Surrogate-model predictions

ML-r2SCAN+rVV10 gives the TiGa3(001) (I4/mmm)/Ti2AlN(0001) (P6_3/mmc) interface a work of separation of 4.5 J/m².